Values estimated by a neural network for materials that may not exist (not first-principles results).

crystal & space group & case & method & remark & result \\
\hline
NiNb2N4 & Immm & - & an ML model of an optimally tuned hybrid with spin-orbit coupling & - & estimated bandgap 0.77 eV \\
rhombohedral Hg₃Ga₂S₆ & R3 & - & ML-r²SCAN+rVV10, quasi-harmonic to first order & - & average linear CTE at 300 K (r2SCAN) 7.5 ppm/K \\
monoclinic BiSe₂ (bismuth diselenide) & C2/m & Br incorporated on the Se sublattice (BrSe) & ML-r²SCAN+rVV10 with HSE06 band edges & further charges may be stable & (1+/0) thermodynamic transition level above the valence band edge 1.06 eV \\
monoclinic Rb₂BeSnS₄ & C2 & - & ML-DFT-HSE06 & - & E_form -1.03 eV/atom \\
InAlAs (In content 18.75%)–InAlAs (In content 62.5%) heterointerface on InP(001) & - & - & ML-HSE06+SOC & this method failed a lab check & Ev(first layer) - Ev(second layer) -0.17 eV \\
TlInSe2 & Fd-3m & (311) surface, from the bulk band edges & ML-DFT-r2SCAN & - & E_vac − E_VBM 4.86 eV \\
CdMgTe (Cd content 87.5%)–CdMgTe (Cd content 62.5%) heterointerface on MgS₀.₁₂₅Te₀.₈₇₅(001) & - & - & ML-HSE06+SOC & this method failed a lab check & Ec(second layer) - Ec(first layer) 0.23 eV \\
triclinic C₉H₁₄Br₂O₂ & P-1 & - & ML-r²SCAN+rVV10 & - & estimated bandgap 4.16 eV \\
orthorhombic PrTiC₂ & Pmmn & (111) surface plane & ML-DFT-r2SCAN & - & specific surface energy 1.34 J/m^2 \\
orthorhombic SrMgCa₂F₈ & Cmmm & - & ML-DFT-r2SCAN & - & electron band mass 0.58 m_0 \\
TaV2 on In2AsP(110) & - & - & ML-DFT-r2SCAN & - & interfacial energy -0.05 J/m^2 \\
Ca16Ge3AsP7 & C2 & - & ML-r²SCAN+rVV10 & - & bulk elastic modulus 46.4 GPa \\